Surrogate-model predictions

| formula | functional | remark | interfacial cleavage energy [J/m2] |
|---|---|---|---|
| Li(110) on Mo-ended Mo3Si(110) (A15 structure) | estimated r2SCAN+rVV10 | this method has passed no lab check, and failed one on pairs that react | 2.39 |